Estimated by a model fitted to DFT

hexagonal MoC(10-11)/cubic Pd(100) by ML-predicted r2SCAN+rVV10 → work per unit area to separate the interface into two free surfaces 4.42 J/m^2
rhombohedral SmSI(0001)/tetragonal NdOCl(001) by ML-predicted r2SCAN+rVV10 → work per unit area to separate the interface into two free surfaces 0.22 J/m^2
Fd-3m LuRh2(110) on Fm-3m ZrB12(110) by ML-predicted r2SCAN+rVV10 → work per unit area to separate the interface into two free surfaces 4.98 J/m^2
orthorhombic YGe(001)/cubic YAg(111) by ML-predicted r2SCAN+rVV10 → work per unit area to separate the interface into two free surfaces 1.84 J/m^2
rhombohedral ZnPtF6(12-32)/trigonal CaMg2Bi2(0001) by ML-predicted r2SCAN+rVV10 → work per unit area to separate the interface into two free surfaces 1.97 J/m^2
hexagonal TaGe2(0001)/tetragonal TiSb2(110) by ML-predicted r2SCAN+rVV10 → work per unit area to separate the interface into two free surfaces 2.24 J/m^2
Pm-3m ScRh3(100) on Im-3m Ta(110) by ML-predicted r2SCAN+rVV10 → work per unit area to separate the interface into two free surfaces 6.34 J/m^2
HfC(001) (rock salt structure) covered by Ni(001) by ML-predicted r2SCAN+rVV10 (remark: this method has passed no lab check, and failed one on pairs that react) → reversible work per unit area to separate the interface into two free surfaces 3.25 J/m^2
cubic Co2MnSi(111)/tetragonal Ti5Se4(110) by ML-predicted r2SCAN+rVV10 → work per unit area to separate the interface into two free surfaces 2.3 J/m^2
rhombohedral PtCoO2(01-12)/cubic PtIn2(110) by ML-predicted r2SCAN+rVV10 → work per unit area to separate the interface into two free surfaces 1.89 J/m^2
Ga2O3(0001) (corundum structure) covered by Ni(001) by ML-predicted r2SCAN+rVV10 (remark: this method failed a lab check: a work of adhesion's change between two substrates) → reversible work per unit area to separate the interface into two free surfaces 1.85 J/m^2
P63/mmc Ti2GaN(10-10) on Cmce Ga(111) by ML-predicted r2SCAN+rVV10 → work per unit area to separate the interface into two free surfaces 1.92 J/m^2